Estimated by a model fitted to DFT

{"compound": "monoclinic Ga2O3", "system": "complex of As in place of one O atom and Cl on the O site", "method": "ML-estimated HSE06", "energy released by the reaction As_O(0) + Cl_O(+1) → As_O–Cl_O(+1) [eV]": 0.16}
{"compound": "monoclinic HfO2", "system": "F on O's site next to Si on O's site", "method": "ML-predicted HSE06", "E_B (neutral) [eV]": 2.76}
{"compound": "α-quartz SiO2", "system": "Al on Si's site next to Nb on Si's site", "method": "estimated HSE06", "neutral binding energy [eV]": 4.39}